Approximate values from a learned model for possibly hypothetical materials:

1. K2Na(BO3)(HBO3)·2H2O [Pnma], (001) surface, from the bulk band edges: ML-HSE06 hybrid DFT ionisation energy 6.25 eV